Rough figures, taken from calculations and perturbed at random

## ferroelectric orthorhombic hafnium oxide, complex formed by a substitutional Al impurity at the Hf site and a substitutional Ta impurity at the Hf site
approximate HSE results
(0/1+) charge transition level above the VBM: 1.04 eV

## wurtzite gallium nitride in P6₃mc, complex formed by a substitutional Be impurity at the Ga site and a substitutional Sn impurity at the Ga site
approximate HSE results
pairing energy (isolated defects minus complex) for (Be(Ga)–Sn(Ga))× from Be(Ga)′ + Sn(Ga)•: 0.93 eV

## wurtzite aluminum nitride in P6₃mc, complex formed by a substitutional Li impurity at the Al site and a substitutional S impurity at the N site
approximate HSE results
pairing energy (isolated defects minus complex) for (Li(Al)–S(N))• from Li(Al)× + S(N)•: 0.82 eV

## α-quartz germanium dioxide in P3₁21, Cl–vacancy pair moving on the O sublattice, singly positive
approximate HSE results
[0 0 1] migration barrier: 3.55 eV

## rutile titanium dioxide, complex formed by a substitutional Al impurity at the Ti site and a substitutional F impurity at the O site
approximate HSE results
remark: sensitive to the host's soft mode
(0/1+) charge transition level below the CBM: 3.15 eV

## monoclinic gallium oxide, complex formed by a substitutional Mg impurity at the Ga site and a substitutional Zn impurity at the Ga site
approximate HSE results
(1−/0) charge transition level above the VBM: 0.97 eV

## alpha-quartz SiO2 in P3221, As on Si's site next to C on O's site
approximate HSE results
remark: As_Si–C_O can rearrange into a lower defect; the host may rearrange around As_Si–C_O(+2)
pairing energy (isolated defects minus complex) for (As(Si)–C(O))•• from As(Si)• + C(O)•: 1.26 eV

## 4H-silicon carbide, complex formed by C on the Si site and a substitutional P impurity at the Si site
approximate HSE results
pairing energy (isolated defects minus complex) for (C(Si)–P(Si))′ from C(Si)× + P(Si)• + 2 e⁻: 0.63 eV

## monoclinic zirconia, complex formed by a substitutional Mg impurity at the Zr site and a substitutional Sr impurity at the Zr site
approximate HSE results
remark: the host may rearrange around Mg_Zr–Sr_Zr(-2)
pairing energy (isolated defects minus complex) for (Mg(Zr)–Sr(Zr))′′ from Mg(Zr)× + Sr(Zr)′′: 1.21 eV

## α-Al2O3 in R-3c, C on O's site next to Si on Al's site
approximate HSE results
remark: the host may rearrange around C_O–Si_Al(+7); C_O–Si_Al(+7) may not be converged; C_O–Si_Al(+5) has rearranged away from the named sites; C_O–Si_Al(+5) may not be converged; the host may rearrange around C_O–Si_Al(+5)
(5+/7+) charge transition level above the VBM: 0.09 eV

## ordered Hf₀.₅Zr₀.₅O₂ in Pc, complex formed by a substitutional Sc impurity at the Hf site and a substitutional Ta impurity at the Hf site, ordered alloy structure
approximate HSE results
pairing energy (isolated defects minus complex) for (Sc(Hf)–Ta(Hf))× from Sc(Hf)′ + Ta(Hf)•: 0.3 eV

## silicon-I, N–vacancy pair
approximate HSE results
(1−/0) charge transition level above the VBM: 0.74 eV